Predictions of a model fitted to DFT for materials that may not exist.

Pt3Sn(111) on ZnAl2O4(001) (spinel structure) by ML-r²SCAN+rVV10 with HSE06 band edges => ΦBn 3.04 eV
Y (0001)/PbWO4 (101) by ML-r²SCAN+rVV10 with HSE06 band edges => ΦBn 1.04 eV
RuAl(110) on K-ended KMgF3(001) (cubic perovskite structure) by ML-r²SCAN+rVV10 with HSE06 band edges => ΦBn 4.90 eV
Au (111)/BAs (110) by ML-r²SCAN+rVV10 with HSE06 band edges => ΦBn 1.46 eV
TiN (001)/LiNbO3 (11−20) by ML-r²SCAN+rVV10 with HSE06 band edges => ΦBn 0.77 eV
Al3Sc(111) on LiYF4(112) (scheelite structure) by ML-r²SCAN+rVV10 with HSE06 band edges => ΦBn 3.44 eV
Au (001)/AlN (10−10) by ML-r²SCAN+rVV10 with HSE06 band edges => ΦBn 3.43 eV
CuAu (101)/ThO2 (111) by ML-r²SCAN+rVV10 with HSE06 band edges => ΦBn 2.87 eV
Ir (111)/YF3 (001) by ML-r²SCAN+rVV10 with HSE06 band edges => ΦBn 5.06 eV
Ca (111)/SrO (001) by ML-r²SCAN+rVV10 with HSE06 band edges => ΦBn 0.74 eV
Cd (0001)/LiTaO3 (10−10) by ML-r²SCAN+rVV10 with HSE06 band edges => ΦBn 0.94 eV
Pt (001)/Li3PO4 (010) by ML-r²SCAN+rVV10 with HSE06 band edges => ΦBn 4.92 eV